Surrogate-model predictions

Q: What does ML-r²SCAN+rVV10 give for an YB6(110)/SrZrN2(10-14) stack (remark: this method failed a lab check: work of separation)?
A: The ideal work of separation (W_sep) is 1.8 J/m^2.

Q: What does ML-r²SCAN+rVV10 give for a Cr3C2(001)/Pt2Si3(10-10) stack?
A: The ideal work of separation (W_sep) is 3.4 J/m^2.

Task: estimate the ML-r²SCAN+rVV10 result for P63/mmc Ho(10-10) on P63/m Nb3Te4(10-10).
Answer: ideal work of separation (W_sep) 2.4 J/m^2

Q: What does ML-r²SCAN+rVV10 give for a MoSi2(101)/ThP(100) stack?
A: The ideal work of separation (W_sep) is 2.1 J/m^2.

Task: estimate the ML-r²SCAN+rVV10 result for a HfN(100)/Ca3SiO(100) stack (remark: this method failed a lab check: work of separation).
Answer: ideal work of separation (W_sep) 0.8 J/m^2

Q: What does ML-r²SCAN+rVV10 give for a RuAs2(101)/CdO(100) stack?
A: The ideal work of separation (W_sep) is 1.1 J/m^2.

Q: What does ML-r²SCAN+rVV10 give for an InGaAs2(100) [zincblende (110)]/BaMgF4(010) stack?
A: The ideal work of separation (W_sep) is 0.6 J/m^2.

Task: estimate the ML-r²SCAN+rVV10 result for a Nb2C(011)/CoGa(110) stack.
Answer: ideal work of separation (W_sep) 2.7 J/m^2